Machine-learning estimates, not calculations

ML-estimated HSE06 predicts that interstitial Cr next to interstitial Na in diamond cubic Si has a binding energy (positive if they attract) (between neutral defects) of 0.3 eV.
surrogate HSE06 predicts that interstitial Mn adjacent to a single C atom replacing W in bulk 2H-WS2 (remark: shallow levels aren't counted) has a ε(0/-1) referenced to the valence band edge of 1.29 eV.
surrogate HSE06 predicts that the O interstitial adjacent to substitutional Cl on the N site in bulk hexagonal BN has a binding energy for E_F pinned at the conduction band's bottom of 2.16 eV.
ML-predicted HSE06 gives the nearest-neighbour configuration of a single K atom replacing Zr and a single Na interstitial in monoclinic ZrO2 (remark: shallow levels aren't counted) a ε(0/-2) − E_V of 1.63 eV.
ML-HSE06 gives F at an interstitial site with P occupying one B site as its nearest neighbour in zinc-blende BAs (remark: shallow levels aren't counted) a +1/0 charge-state transition energy above the VBM of 1.44 eV.
ML-predicted HSE06 predicts that the As_Si-Sn_C complex in 4H-SiC (P63mc) (remark: shallow levels aren't counted) has a distance of the +2/+1 level below the conduction band of 2.96 eV.
ML-predicted HSE06 gives a vacant oxygen site beside tantalum on the scandium site in cubic Sc2O3 (Ia-3) a binding energy, neutral complex from neutral partners of 0.75 eV.
estimated HSE06 gives a complex of an extra Fe atom between lattice sites and N at a site normally held by O at nearest-neighbour separation in α-Al2O3 (remark: shallow levels aren't counted) a transition level above valence band (+3/+2) of 0.85 eV.
ML-estimated r2SCAN predicts that Ta in interstitial configuration in the 0 charge state in Si2N2O (orthorhombic) has a migration barrier of 0.94 eV.
ML-HSE06 predicts that B on Si's site next to Y on Si's site in α-quartz SiO2 (remark: shallow levels aren't counted) has a -1/-2 thermodynamic level (from VBM) of 3.97 eV.
surrogate HSE06 gives substitutional Sc on the Hf sublattice paired with interstitial Na in HfZrO4 (Pc) (an ordered alloy) (remark: shallow levels aren't counted) a +1/0 ionization level above the VBM of 0.53 eV.
ML-HSE06 predicts that the Al_Zn-Cu_i pair in wurtzite ZnO (P63mc) has a fixed-charge binding energy (q = +2) of -0.55 eV.